Calculated results with some random noise added

{"compound": "alpha-quartz SiO2", "space_group": "P3221", "system": "B_Si-Sn_Si complex", "method": "approximate HSE06", "binding energy for all-neutral constituents [eV]": -0.17}
{"compound": "wurtzite AlN", "space_group": "P63mc", "system": "complex of a single H interstitial and substitutional Ga on the Al site at nearest-neighbour separation", "method": "approximate HSE06", "neutral complex dissociation energy [eV]": 0.46}
{"compound": "wurtzite GaN", "system": "B on Ga's site next to Mn on Ga's site", "method": "approximate HSE06", "pair binding energy (B_Ga(0) + Mn_Ga(+2) → B_Ga–Mn_Ga(+2)) [eV]": 0.66}
{"compound": "h-BN", "space_group": "P63/mmc", "system": "single Al atom replacing B immediately neighbouring substitutional B on the N site", "method": "approximate HSE06", "ε(+2/+1) referenced to the valence band edge [eV]": 1.39}
{"compound": "MoS2", "system": "S-site Se with an adjacent S vacancy, q = 0, bulk 2H", "method": "approximate r2SCAN", "remark": "At the highest saddle the closed shell isn't the lowest electronic state; If the spin changes on the way, to 2 unpaired electrons, the barrier in r2SCAN could be as low as 2.49 eV; If the spin changes on the way, to 2 unpaired electrons, the barrier in HSE06 could be as low as 2.41 eV", "migration barrier (within the (0 0 1) plane) [eV]": 2.99}
{"compound": "cubic GaSb", "system": "nearest-neighbour configuration of Ga on the Sb sublattice and the V_Sb defect", "method": "approximate HSE06", "remark": "Ga_Sb–v_Sb(0) may not be converged; Ga_Sb–v_Sb can rearrange into a lower defect; Ga_Sb(0) may not be converged; v_Sb can rearrange into a lower defect", "binding energy with pair and constituents neutral [eV]": 0.54}
{"compound": "bixbyite Y2O3", "system": "Ta interstitial with charge +2, unpaired electrons: 3", "method": "approximate HSE06", "remark": "If the spin changes on the way, to 1 unpaired electrons, the barrier in r2SCAN could be as low as 2.12 eV; If the spin changes on the way, to 1 unpaired electrons, the barrier in HSE06 could be as low as 2.26 eV", "migration enthalpy (in all three dimensions) [eV]": 2.66}
{"compound": "α-Al2O3", "system": "C on O's site next to Mg on Al's site", "method": "approximate HSE06", "charge-neutral pair binding energy [eV]": 2.53}
{"compound": "InGaZnO4", "space_group": "P2/m", "system": "O_i-O_i complex, an ordered alloy", "method": "approximate HSE06", "pair binding energy (O_i(+1) + O_i(+1) → O_i–O_i(+2)) [eV]": -0.23}
{"compound": "cubic BAs", "space_group": "F-43m", "system": "Si substituting for As as a nearest neighbour of a single Si atom replacing As", "method": "approximate HSE06", "binding energy of the pair in charge state -1 [eV]": -0.41}
{"compound": "monoclinic HfO2", "system": "single Mg atom replacing Hf directly beside a single La atom replacing Hf", "method": "approximate HSE06", "remark": "the host may rearrange around La_Hf–Mg_Hf(+2); the host may rearrange around La_Hf–Mg_Hf(0)", "+2/0 charge-state transition energy above the VBM [eV]": 0.18}
{"compound": "InGaAs2", "space_group": "P-4m2", "system": "Fe migration by the interstitial mechanism, ordered zinc-blende, charge +1, unpaired electrons: 3", "method": "approximate r2SCAN", "remark": "The search reached its limit of time before it had tried every likely hop, so a lower path is likelier than usual", "migration barrier (within the (0 0 1) plane) [eV]": 0.08}
{"compound": "4H-SiC", "space_group": "P63mc", "system": "nearest-neighbor pair of a P_C substitution and F at a C site", "method": "approximate HSE06", "defect-pair binding energy for F_C(0) + P_C(+1) → F_C–P_C(+1) [eV]": 0.72}
{"compound": "bcc Ta", "system": "Zn_Ta–V_Ta complex", "method": "approximate r2SCAN", "migration energy (in all three dimensions) [eV]": 1}
{"compound": "monoclinic ZrO2", "space_group": "P21/c", "system": "nearest-neighbour pair of an empty O lattice site and the Zr monovacancy", "method": "approximate HSE06", "remark": "v_Zr can rearrange into a lower defect", "binding energy at E_F = mid-gap [eV]": 2.81}
{"compound": "β-Ga2O3", "system": "nearest-neighbor pair of Ca replacing a Ga atom and Al replacing a Ga atom", "method": "approximate HSE06", "binding energy in the neutral charge state [eV]": -0.02}
{"compound": "diamond-cubic Ge", "space_group": "Fd-3m", "system": "single N atom replacing Ge paired with Sn at a site normally held by Ge at nearest-neighbour distance", "method": "approximate HSE06", "binding energy of the +1 complex [eV]": 0.6}
{"compound": "Sc2O3", "space_group": "Ia-3", "system": "Y migration by the vacancy mechanism, bixbyite, on Sc's site, paired with a vacancy of Sc, charge -3", "method": "approximate r2SCAN", "diffusion barrier (along [1 1 -1]) [eV]": 2.56}
{"compound": "wurtzite BeO", "system": "F at an O site beside B substituting for Be", "method": "approximate HSE06", "remark": "B_Be–F_O(-3) can rearrange into a lower defect; B_Be–F_O can rearrange into a lower defect", "E(-2/-3) − E_VBM [eV]": 7.7}
{"compound": "cuprite Cu2O", "system": "Cl_int(-1)", "method": "approximate r2SCAN", "remark": "The lowest form's or the saddle's largest moves, in the smaller cell and then in HSE06, add up to over 0.8 Å, so HSE06's value is less sure", "migration energy (in all three dimensions) [eV]": 0.26}
{"compound": "TaN", "space_group": "P-6m2", "system": "substitutional Mg on the Ta sublattice diffusing with a Ta vacancy, WC-type", "method": "approximate r2SCAN", "hopping barrier for long-range diffusion (within the (0 0 1) plane) [eV]": 2.98}
{"compound": "diamond cubic Si", "space_group": "Fd-3m", "system": "Se in place of one Si atom next to interstitial Ni", "method": "approximate HSE06", "charge-conserving binding energy for Se_Si(+2) + Ni_i(0) → Se_Si–Ni_i(+2) [eV]": -0.37}
{"compound": "wurtzite ZnO", "system": "nearest-neighbour configuration of Ag substituting for Zn and a single Li interstitial", "method": "approximate HSE06", "depth of the +1/0 level below the CBM [eV]": 2.36}
{"compound": "CaF2", "system": "interstitial Cr atoms in charge state +3, fluorite-type, unpaired electrons: 3", "method": "approximate HSE06", "migration barrier (in all three dimensions) [eV]": 2.29}
{"compound": "periclase (MgO)", "system": "B_Mg-V_O pair", "method": "approximate HSE06", "remark": "B_Mg–v_O can rearrange into a lower defect", "binding energy (positive if they attract) (Fermi level at mid-gap) [eV]": 0.48}
{"compound": "β-Si3N4", "system": "silicon substituting for nitrogen beside hafnium at a silicon site", "method": "approximate HSE06", "remark": "some electrons of Hf_Si–Si_N(-3) may be the host's own; some electrons of Hf_Si(-2) may be the host's own", "binding energy (positive if they attract) (Fermi level at the conduction band's bottom) [eV]": -0.15}
{"compound": "zinc-blende CdTe", "system": "Cd-site Na with an adjacent Cd vacancy, q = -3", "method": "approximate HSE06", "remark": "The guest and the vacancy have formal charges of one sign, so they may repel, and be kept together only by the definition; In r2SCAN a form with the empty site further from the guest, or the host further rearranged, lies up to 0.2 eV below the lowest compact form", "migration barrier (in all three dimensions) [eV]": 0.91}
{"compound": "litharge-type SnO", "system": "Y on Sn's site next to a vacancy of Sn", "method": "approximate HSE06", "charge-neutral pair binding energy [eV]": 1.57}
{"compound": "HfZrO4", "space_group": "Pc", "system": "N_O substitutional defect as a nearest neighbour of one La atom in place of a host Hf atom, an ordered alloy", "method": "approximate HSE06", "remark": "La_Hf–N_O(+4) has rearranged away from the named sites; La_Hf–N_O(+4) may not be converged; the host may rearrange around N_O(+5); N_O(+5) may not be converged", "binding energy for La_Hf(-1) + N_O(+5) → La_Hf–N_O(+4) [eV]": 1.43}
{"compound": "diamond", "system": "Be on C's site next to a vacancy of C", "method": "approximate HSE06", "remark": "Be_C–v_C(-3) may not be converged", "ε(-2/-3) referenced to the valence band edge [eV]": 5.44}
{"compound": "ZrSiO4", "system": "C on O moving with a neighbouring V_O [-2], zircon-type", "method": "approximate HSE06", "migration barrier (in all three dimensions) [eV]": 3.75}
{"compound": "hafnon, HfSiO4", "system": "substitutional P on the Si sublattice beside P on the Si site", "method": "approximate HSE06", "binding energy associated with P_Si(-1) + P_Si(-1) → P_Si–P_Si(-2) [eV]": -0.4}